Surrogate-model predictions for possibly hypothetical materials (not calculations):

amorphous AlSiOxNy (Al:Si = 73:27, O:N = 73:27) by an ML model of a learned potential => dens. 2.88 g/cc
(101)-oriented BeLiO surface (Pnma) by ML-r2SCAN => E_surf 0.57 J/m2
PbGe15O32 (C2), Pb vacancy by ML-r2SCAN with HSE06 band edges (remark: further charges may be stable) => (0/-) level relative to the valence band maximum 2.15 eV
Ba0.5Sr0.5Sn0.25Ge0.75O3/Ba0.5Sr0.5TiO3 heterostructure, coherently strained to (001)-oriented PbZr0.5Ge0.5O3 by an ML model of a dielectric-dependent hybrid+SOC (remark: this method failed a lab check) => valence band lineup (first layer measured from the second layer) -0.18 eV
ordered Al0.125In0.5Ga0.375P (P2_12_12_1) by ML-r2SCAN (remark: without LO-TO splitting) => ω_max(Γ) 414 cm⁻¹
amorphous LaZrOxNy (La:Zr = 78:22, O:N = 92:8) by ML-r2SCAN+rVV10 (remark: a learned potential made the glass) => Young's modulus E 85 GPa
ordered Ba0.5Sr0.5SbAuSe2O (P-1), v_Au migration, ion charge: 1, path: the easiest by ML-r2SCAN on a learned potential's paths => activation barrier for hopping 0.52 eV
P6_3mc CdS(10-10) covered by P6_3/mmc Tb(10-11) by ML-r2SCAN+rVV10 with HSE06 band edges (remark: this method failed a lab check; 4f levels left out) => n-type Schottky barrier -0.03 eV
Sn6Cu6RhCl2 (P-3m1) by ML-r2SCAN => shear elastic modulus 20.6 GPa
ordered Sr0.8Ca0.2TiO3 (P4/mmm) by ML-r2SCAN => clamped-ion permittivity ε∞ computed with the r2SCAN functional 5.65
(100)-oriented Al4Pd2Sc surface (Pnma) by ML-r2SCAN => WF 3.78 eV
amorphous Al0.36Hf0.36La0.28O1.68 by ML-r2SCAN+rVV10 (remark: a learned potential made the glass) => energy of formation -3.59 eV atom⁻¹
LaYRhAg (Cm) by ML-r2SCAN => estimated band gap 0.00 eV
RuCuMgSc (F-43m) by ML-r2SCAN => electrical resistivity at 300 K 14.6 μΩ·cm
GeNb2O7 (Cm), interstitial O by ML-HSE06 (remark: further charges may be stable) => (+/0) level relative to the valence band maximum 1.80 eV
Pmc2_1 AlInN2(100) [wurtzite (11-20)]/I-42d ZnSiAs2(100) heterointerface by ML-r2SCAN+rVV10 with HSE06 band edges => valence band lineup (film measured from the substrate) -1.33 eV